Surrogate-model predictions

1. Au(100) [Fm3̄m] on TiRe(110) [Pm3̄m]: ML-estimated r²SCAN+rVV10 interface separation energy 4.1 J m⁻²
2. Zr-terminated ZrB₂(0001)–Ni(001) interface: ML-estimated r²SCAN+rVV10 (remark: this method has passed no lab check, and failed one on pairs that react) work of interfacial separation per unit area 5.1 J m⁻²
3. SrGd₂O₄(100) [Pnma] on CrGeTe₃(0001) [R3̄]: ML-estimated r²SCAN+rVV10 interface separation energy 0.4 J m⁻²
4. Cu(001) on Ti-ended Ti2AlN(0001) (211 MAX structure): ML-estimated r²SCAN+rVV10 (remark: this method has passed no lab check, and failed one on pairs that react) work of interfacial separation per unit area 4.6 J m⁻²
5. P-6m2 MoP(0001) on Fm-3m Al(100): ML-estimated r²SCAN+rVV10 interface separation energy 4.7 J m⁻²
6. LaCuO₃(112̄0) [R3̄c] on Sc₂S₃(001) [Fddd]: ML-estimated r²SCAN+rVV10 (remark: this method failed a lab check: work of separation) interface separation energy 1.6 J m⁻²
7. TaO₂(100) [P4₂/mnm] on TeO₂(101) [P4₁2₁2]: ML-estimated r²SCAN+rVV10 (remark: this method failed a lab check: work of separation) interface separation energy 2 J m⁻²
8. ScSe(100) [Fm3̄m] on ZrW₂(100) [Fd3̄m]: ML-estimated r²SCAN+rVV10 interface separation energy 2.8 J m⁻²
9. RbHoS₂(101̄4) [R3̄m] on AlPO₄(101̄0) [P3₁21]: ML-estimated r²SCAN+rVV10 interface separation energy 0.6 J m⁻²
10. F-43m BeS(110) on Pnma LaYO3(001): ML-estimated r²SCAN+rVV10 interface separation energy 1.7 J m⁻²
11. Ti₂GaC(0001) [P6₃/mmc] on Co₂Al₉(001) [P2₁/c]: ML-estimated r²SCAN+rVV10 interface separation energy 4.3 J m⁻²
12. CoB(210) [Pnma] on MgMoN₂(101̄0) [P6₃/mmc]: ML-estimated r²SCAN+rVV10 (remark: this method failed a lab check: work of separation) interface separation energy 2 J m⁻²